Surrogate-model predictions for materials that may not exist (not first-principles results).

monoclinic FePd<sub>4</sub>Cu<sub>2</sub> [C2/m, No. 12] was studied in ML-DFT-r2SCAN, where its stiffness coefficient c<sub>11</sub> equals 244 GPa.
Within ML-DFT-r2SCAN, Mg4PdAl3 [Pmm2] is found to have a Θ<sub>D</sub> of 390 K.
Within ML-DFT-r2SCAN, Co6Ge5 [R-3c] (at 300 K) is found to have a four-phonon percentage of the total scattering rate of heat-carrying phonons of 7.5.
Within ML-DFT-r2SCAN, trigonal Ca<sub>3</sub>Sc<sub>4</sub>Ta<sub>8</sub>Zn<sub>6</sub>C<sub>3</sub> [P31m, No. 157] is found to have a square root of the mean-square Fermi velocity of 2.40 ×10⁵ m/s.